Within an ML model of an optimally tuned hybrid with spin-orbit coupling, Mg16Sn15SiP32 in I-4 is found to have an estimated energy gap of 2.33 eV. BaPdSc2O6 in P6_3/mcm was studied in ML-HSE, where its estimated energy gap equals 3.80 eV. Ra2ZnPuO6 in Fm-3m was studied in ML-HSE, where its estimated energy gap equals 2.65 eV. Within ML-HSE, Ba4CaF10 in I4/m is found to have an estimated energy gap of 8.76 eV.